NbO/AlGaAs2(001) stack / ML-DFT (r2SCAN) / interfacial energy γ -0.68 J m⁻²
AuIn2/Si(100) stack, with interfacial Ba / ML-DFT (r2SCAN) / interfacial energy γ 0.62 J m⁻²
Tl/6H-SiC(0001) stack / ML-DFT (r2SCAN) / interfacial energy γ 2.21 J m⁻²
NbZn3/O-terminated diamond(111) stack / ML-DFT (r2SCAN) / interfacial energy γ -3.36 J m⁻²
ScCo/Si(111) stack, with interfacial Te / ML-DFT (r2SCAN) / interfacial energy γ -0.01 J m⁻²
PdGe/AlGaN2(0001) stack / ML-DFT (r2SCAN) / interfacial energy γ 1.54 J m⁻²
Sc3Si5/c-BN(001) stack / ML-DFT (r2SCAN) / interfacial energy γ 2.80 J m⁻²
ScNi2 on ZnSe(110) / ML-DFT (r2SCAN) / interfacial energy γ 0.02 J m⁻²
PdPb2/Si(100) stack / ML-DFT (r2SCAN) / interfacial energy γ 0.57 J m⁻²
LaZn/GaP(110) stack / ML-DFT (r2SCAN) / interfacial energy γ -1.55 J m⁻²
Mg/c-BN(001) stack / ML-DFT (r2SCAN) / interfacial energy γ 2.93 J m⁻²
Cu2Sb/Si(111) stack, with interfacial In / ML-DFT (r2SCAN) / interfacial energy γ 0.51 J m⁻²
ErPt2/AlP(001) stack / ML-DFT (r2SCAN) / interfacial energy γ 0.51 J m⁻²
ScPt3/ZnTe(001) stack / ML-DFT (r2SCAN) / interfacial energy γ 0.76 J m⁻²
Ni2Si on InP(001) / ML-DFT (r2SCAN) / interfacial energy γ 1.23 J m⁻²
V5Si3/AlGaSb2(001) stack / ML-DFT (r2SCAN) / interfacial energy γ 1.55 J m⁻²
Ta2C/BeTe(001) stack / ML-DFT (r2SCAN) / interfacial energy γ 1.59 J m⁻²
Zr2Pd/Ge(111) stack / ML-DFT (r2SCAN) / interfacial energy γ -0.52 J m⁻²
YTe/Si(100) stack, with interfacial Er / ML-DFT (r2SCAN) / interfacial energy γ 0.16 J m⁻²
YAs on AlGaN2(10-10) / ML-DFT (r2SCAN) / interfacial energy γ 1.55 J m⁻²
Zr3Ir/InAlAs2(001) stack / ML-DFT (r2SCAN) / interfacial energy γ -0.35 J m⁻²
Sc5Sn3/H-terminated diamond(111) stack / ML-DFT (r2SCAN) / interfacial energy γ 0.14 J m⁻²
Cu/Ge(111) stack / ML-DFT (r2SCAN) / interfacial energy γ 0.91 J m⁻²
TiGa3/InGaAs2(110) stack / ML-DFT (r2SCAN) / interfacial energy γ 0.99 J m⁻²